Calculated results with some random noise added

The P_Ge substitutional defect with Ga substituting for Si as its nearest neighbour in zinc-blende SiGe (an ordered alloy) was studied in approximate HSE06, where its binding energy, neutral complex from neutral partners equals 1.88 eV. Al on Hf's site next to Ta on Hf's site in baddeleyite-type HfO2 was studied in approximate HSE06, where its binding energy of the complex formed via Al_Hf(-1) + Ta_Hf(-1) → Al_Hf–Ta_Hf(-2) equals -0.17 eV. Within approximate HSE06, C on O's site next to C on O's site in alpha-Al2O3 in R-3c (remark: C_O–C_O(+4) may not be converged; the host may rearrange around C_O–C_O(+4); a level of C_O–C_O may be missing) is found to have a binding energy (positive if they attract) (C_O(+2) + C_O(+2) → C_O–C_O(+4)) of 2.67 eV. Ta on Hf's site next to Y on Zr's site in HfZrO4 in Pc (an ordered alloy) was studied in approximate HSE06 (remark: some electrons of Ta_Hf–Y_Zr(-3) may be the host's own), where its binding energy (positive if they attract) (Ta_Hf(-2) + Y_Zr(-1) → Ta_Hf–Y_Zr(-3)) equals 0.12 eV. The Si_B-V_B complex in cubic BAs was studied in approximate HSE06, where its stabilization energy of the pair in Si_B(+1) + v_B(-1) → Si_B–v_B(0) equals 0.76 eV. O occupying one N site next to the Be-on-Ga substitution in wurtzite GaN in P63mc was studied in approximate HSE06, where its complex binding energy with E_F at mid-gap equals 0.85 eV. A complex of the F-on-O substitution and H at an interstitial site at nearest-neighbour separation in MgO in Fm-3m was studied in approximate HSE06, where its E_B (neutral) equals 4.03 eV. The 1NN complex of one Ga atom in place of a host Zn atom with a single In atom replacing Zn in wurtzite ZnO in P63mc was studied in approximate HSE06, where its binding energy at E_F = mid-gap equals -0.1 eV. Substitutional Al on the Zr site adjacent to the Mg_Zr substitutional defect in monoclinic ZrO2 was studied in approximate HSE06 (remark: the host may rearrange around Al_Zr–Mg_Zr(0)), where its stabilization energy of the pair in Al_Zr(0) + Mg_Zr(0) → Al_Zr–Mg_Zr(0) equals 1.39 eV. Within approximate HSE06, the Sn_Ga-O_i pair in beta-Ga2O3 in C2/m (remark: Sn_Ga–O_i(+1) is lower with its parts further apart) is found to have a binding energy of the pair in charge state +1 of -0.07 eV. One H atom in an interstitial position directly beside the H interstitial in fluorite CaF2 was studied in approximate HSE06, where its binding energy, neutral complex from neutral partners equals 3.92 eV. The nearest-neighbour pair of the N interstitial and O at a site normally held by N in wurtzite AlN in P63mc was studied in approximate HSE06, where its binding energy (positive if they attract) (O_N(+1) + N_i(-1) → O_N–N_i(0)) equals 1.31 eV. A nearest-neighbor pair of a H_i interstitial and a N atom occupying an O site in rutile GeO2 was studied in approximate HSE06, where its charge-neutral pair binding energy equals 3.83 eV. Within approximate HSE06, B on Si's site next to Ga on Si's site in alpha-quartz SiO2 in P3221 (remark: the host may rearrange around B_Si–Ga_Si(0)) is found to have a E_B (neutral) of 1.3 eV. Within approximate HSE06, the B_Si-C_Si complex in 4H-SiC is found to have a pair binding energy (B_Si(-1) + C_Si(0) → B_Si–C_Si(-1)) of -0.1 eV. Within approximate HSE06, one O atom in an interstitial position and one Ga atom in place of a host In atom side by side in bixbyite In2O3 is found to have a defect-pair binding energy for Ga_In(0) + O_i(0) → Ga_In–O_i(0) of 0.76 eV. Within approximate HSE06, Sb substituting for Si immediately neighbouring the H interstitial in silicon is found to have a reaction energy gain for Sb_Si(+1) + H_i(+1) → Sb_Si–H_i(+2) of -0.58 eV. Within approximate HSE06, F on the O site next to P at a Si site in orthorhombic Si2N2O is found to have a defect-pair binding energy for F_O(-1) + P_Si(-1) → F_O–P_Si(-2) of 0.93 eV. A nearest-neighbor pair of a sulfur vacancy and a sulfur vacancy in 2H-MoS2 in P63/mmc was studied in approximate HSE06, where its binding energy, neutral complex from neutral partners equals -0.1 eV. Be on Ga's site next to Be on Ga's site in cubic GaAs was studied in approximate HSE06, where its binding energy of the -2 complex equals 0 eV. Within approximate HSE06, the In monovacancy adjacent to Zn on the Ga sublattice in InGaZnO4 in P2/m (an ordered alloy) (remark: Zn_Ga–v_In(0) can rearrange into a lower defect; the host may rearrange around Zn_Ga–v_In(0); Zn_Ga–v_In can rearrange into a lower defect; the host may rearrange around v_In(0)) is found to have a fixed-charge binding energy (q = 0) of 0.35 eV. Within approximate HSE06, Al on C's site next to N on C's site in diamond is found to have a binding energy (attraction positive) for Al_C(-1) + N_C(-1) → Al_C–N_C(-2) of 1.45 eV. Within approximate HSE06, a nearest-neighbor pair of Nb on the Ti site and a Na atom occupying a Sr site in tetragonal SrTiO3 in I4/mcm (remark: sensitive to the host's soft mode; the perfect host can distort, which the reference lacks) is found to have a binding energy in the neutral charge state of 3.09 eV. Within approximate HSE06, a complex of a single Te atom replacing As and the Si-on-In substitution at nearest-neighbour separation in CuAu-type InGaAs2 (an ordered alloy) is found to have a binding energy of the neutral pair of -0.32 eV.